Surrogate-model predictions

Calculations on the P_C-H_C associate in cubic C (space group Fd-3m, no. 227) with ML-HSE06 yield a complex binding energy (energy cost of separating the pair) for neutral pair from neutral constituents of 8 eV.
With ML-predicted HSE06, we obtain for the Nb_Si-Li_Si associate in low quartz (SiO2) (remark: shallow levels aren't counted) a transition level ε(0/−1) measured from the VBM of 3.25 eV.
With ML-predicted HSE06, we obtain for Na on Hf's site next to Sc on Hf's site in HfO2 (space group Pca21) a complex binding energy (energy cost of separating the pair) for Na_Hf (q = 0) + Sc_Hf (q = 0) → (Na_Hf-Sc_Hf) (q = 0) of 0.85 eV.
With ML-HSE06, we obtain for the K_Ga-Cd_Ga associate in monoclinic Ga2O3 a complex binding energy (energy cost of separating the pair) for Cd_Ga (q = 0) + K_Ga (q = +1) → (Cd_Ga-K_Ga) (q = +1) of 0.65 eV.
Calculations on Si_i diffusion in cubic Ge (space group Fd-3m, no. 227) (diamond-cubic, q = 0) with ML-r2SCAN yield a migration barrier of 0.51 eV.
Calculations on the N_Si-H_Si associate in diamond cubic Si (space group Fd-3m, no. 227) with ML-predicted HSE06 (remark: shallow levels aren't counted) yield a transition level ε(0/−1) measured from the VBM of 0.59 eV.
With ML-estimated HSE06, we obtain for the Mg_C-B_C associate in 4H-SiC a complex binding energy (energy cost of separating the pair) for B_C (q = -1) + Mg_C (q = -2) → (B_C-Mg_C) (q = -3) of -0.91 eV.
Calculations on the complex formed by vanadium in an interstitial position and phosphorus on the indium site in cubic InP (space group F-43m, no. 216) with surrogate HSE06 yield a complex binding energy (energy cost of separating the pair) for E_F = E_v + E_g/2 of 0.75 eV.
With surrogate HSE06, we obtain for the Na_Sn-Al_Sn associate in tetragonal rutile SnO2 a complex binding energy (energy cost of separating the pair) for n-type limit, E_F = E_c of -1.06 eV.
With ML-HSE06, we obtain for the P_O-N_O associate in theta-Al2O3 (remark: shallow levels aren't counted) a transition level ε(+3/+2) measured from the VBM of 1.06 eV.
Calculations on the H_i-Ti_B associate in cubic BN with estimated HSE06 yield a complex binding energy (energy cost of separating the pair) for Ti_B (q = 0) + H_i (q = +1) → (Ti_B-H_i) (q = +1) of 1.25 eV.
Calculations on the N_i-Sn_Ga associate in wurtzite GaN (space group P6_3mc, no. 186) with ML-estimated HSE06 (remark: shallow levels aren't counted) yield a transition level ε(+1/0) measured down from the CBM of 1.41 eV.
Calculations on the V_In-Si_In associate in monoclinic InGaZnO4 (space group P2/m, no. 10) (an ordered alloy) with estimated HSE06 (remark: shallow levels aren't counted) yield a transition level ε(−1/−2) measured from the VBM of 1.28 eV.
Calculations on Be on La's site next to interstitial Li in hexagonal La2O3 (space group P-3m1) with surrogate HSE06 (remark: shallow levels aren't counted) yield a transition level ε(−1/−2) measured from the VBM of 4.88 eV.
Calculations on Re on Zn's site next to a vacancy of Zn in zinc-blende ZnSe (space group F-43m) with ML-HSE06 yield a complex binding energy (energy cost of separating the pair) for neutral pair from neutral constituents of 2.26 eV.
With estimated r2SCAN, we obtain for the selenium–vacancy pair moving on the nitrogen sublattice in hexagonal Si3N4 (space group P6_3/m, no. 176) (β-phase, q = 0) a migration barrier of 5.18 eV.